Estimates from a network trained on simulations for real and hypothetical materials:

With ML-HSE06+SOC, we obtain for InxGa1−xAs (x = 0.4375)/InAs1−xPx (x = 0.8125) (substrate: Al0.6875Ga0.3125P(001)) (remark: this method failed a lab check) a CBO (InAs0.1875P0.8125 relative to In0.4375Ga0.5625As) of -0.07 eV.